These calculated values have been blurred a little, so none is exact

{"compound": "monoclinic HfO2", "system": "substitutional Sr on the Hf site complexed with substitutional Sr on the Hf site", "method": "approximate hybrid DFT (HSE06)", "remark": "the host may rearrange around Sr_Hf–Sr_Hf(+1); a lower state of Sr_Hf–Sr_Hf(+1) may be missing; the host may rearrange around Sr_Hf–Sr_Hf(0)", "donor level (0/+) above Ev [eV]": 0.88}
{"compound": "wurtzite AlN", "system": "substitutional Mg on the Al site complexed with substitutional B on the Al site", "method": "approximate hybrid DFT (HSE06)", "donor level (0/+) above Ev [eV]": 0.47}
{"compound": "HfZrO4", "space_group": "Pc", "system": "Si on Hf's site next to W on Hf's site, an ordered alloy", "method": "approximate hybrid DFT (HSE06)", "remark": "some electrons of Si_Hf–W_Hf(-3) may be the host's own", "transition level (3-/-) above Ev [eV]": 5.33}
{"compound": "hexagonal BN", "system": "substitutional Si on the B site complexed with a N-on-B antisite defect", "method": "approximate hybrid DFT (HSE06)", "remark": "the host may rearrange around N_B–Si_B(0); the host may rearrange around N_B–Si_B(-1)", "acceptor level (-/0) above Ev [eV]": 3.75}
{"compound": "diamond-cubic Ge", "system": "Si–vacancy pair", "method": "approximate hybrid DFT (HSE06)", "double acceptor level (2-/-) above Ev [eV]": 0.56}
{"compound": "cubic Sc2O3", "space_group": "Ia-3", "system": "Mg on Sc's site next to interstitial H", "method": "approximate hybrid DFT (HSE06)", "transition level (2-/0) above Ev [eV]": 4.73}
{"compound": "α-Al2O3", "space_group": "#167", "system": "substitutional Zr on the Al site complexed with substitutional Y on the Al site", "method": "approximate hybrid DFT (HSE06)", "acceptor level (-/0) above Ev [eV]": 7.13}
{"compound": "cubic Y2O3", "space_group": "Ia-3", "system": "Al on Y's site next to N on O's site", "method": "approximate hybrid DFT (HSE06)", "transition level (3+/4+) above Ev [eV]": 0.68}